# Approximate values from a learned model for known or invented materials (not first-principles results)

| Compound | Method | Remark | Ideal work of separation [J m⁻²] |
|---|---|---|---|
| bilayer CoC2N2O2 | ML-r2SCAN+rVV10 | this method failed a lab check | 0.319 |
| double-layer W<sub>2</sub>NiCl<sub>10</sub> | ML-r2SCAN+rVV10 | this method failed a lab check | 0.218 |
| double-layer Sr<sub>2</sub>CuO<sub>2</sub>Br<sub>2</sub> | ML-r2SCAN+rVV10 | this method failed a lab check | 0.297 |
| double-layer TaTe<sub>2</sub> | ML-r2SCAN+rVV10 | this method failed a lab check | 0.413 |
| bilayer Li2Pt(OAg)6 | ML-r2SCAN+rVV10 | this method failed a lab check | 0.430 |
| double-layer MnBi<sub>2</sub>Se<sub>4</sub> | ML-r2SCAN+rVV10 | this method failed a lab check | 0.296 |
| bilayer Cu2I(OH)3 | ML-r2SCAN+rVV10 | this method failed a lab check | 0.606 |
| double-layer CrCu<sub>2</sub>S<sub>4</sub> | ML-r2SCAN+rVV10 | this method failed a lab check | 0.321 |
| double-layer SnI<sub>2</sub> | ML-r2SCAN+rVV10 | this method failed a lab check | 0.186 |
| double-layer SnPS<sub>3</sub> | ML-r2SCAN+rVV10 | this method failed a lab check | 0.241 |
| bilayer GaSiSe3 | ML-r2SCAN+rVV10 | this method failed a lab check | 0.256 |
| double-layer Mg<sub>2</sub>Tl<sub>2</sub>S<sub>5</sub> | ML-r2SCAN+rVV10 | this method failed a lab check | 0.324 |
| bilayer Sb2InSe2 | ML-r2SCAN+rVV10 | this method failed a lab check | 0.331 |
| double-layer FePS<sub>3</sub> | ML-r2SCAN+rVV10 | this method failed a lab check | 0.269 |
| double-layer LaPSe<sub>4</sub> | ML-r2SCAN+rVV10 | this method failed a lab check | 0.251 |
| double-layer Ti<sub>2</sub>PSe<sub>2</sub> | ML-r2SCAN+rVV10 | this method failed a lab check | 0.374 |
| double-layer CaBr<sub>2</sub>(H<sub>2</sub>O)<sub>2</sub> | ML-r2SCAN+rVV10 | this method failed a lab check | 0.367 |
| double-layer NbPdTe<sub>5</sub> | ML-r2SCAN+rVV10 | this method failed a lab check | 0.357 |
| double-layer ZrBr<sub>2</sub> | ML-r2SCAN+rVV10 | this method failed a lab check | 0.250 |
| double-layer Al<sub>2</sub>BiTe<sub>2</sub> | ML-r2SCAN+rVV10 | this method failed a lab check | 0.242 |
| double-layer Nb<sub>2</sub>CdS<sub>6</sub> | ML-r2SCAN+rVV10 | this method failed a lab check | 0.318 |
| double-layer Mo<sub>3</sub>Cl<sub>8</sub> | ML-r2SCAN+rVV10 | this method failed a lab check | 0.217 |
| double-layer TaSe<sub>4</sub>Cl | ML-r2SCAN+rVV10 | this method failed a lab check | 0.282 |
| double-layer IrSe<sub>2</sub> | ML-r2SCAN+rVV10 | this method failed a lab check | 0.612 |
| double-layer Li<sub>2</sub>TeO<sub>3</sub> | ML-r2SCAN+rVV10 | this method failed a lab check | 0.274 |
| double-layer SnTiTe<sub>3</sub> | ML-r2SCAN+rVV10 | this method failed a lab check | 0.328 |
| double-layer LiTcO<sub>2</sub>F<sub>4</sub> | ML-r2SCAN+rVV10 | this method failed a lab check | 0.287 |
| double-layer Cr<sub>3</sub>Se<sub>4</sub> | ML-r2SCAN+rVV10 | this method failed a lab check | 0.368 |
| double-layer FeIrTe<sub>4</sub> | ML-r2SCAN+rVV10 | this method failed a lab check | 0.611 |
| CeSe2Br2 bilayer | ML-r2SCAN+rVV10 | this method failed a lab check | 0.234 |
| double-layer WCu<sub>2</sub>Cl<sub>4</sub> | ML-r2SCAN+rVV10 | this method failed a lab check | 0.248 |
| bilayer NiPtTe5 | ML-r2SCAN+rVV10 | this method failed a lab check | 0.526 |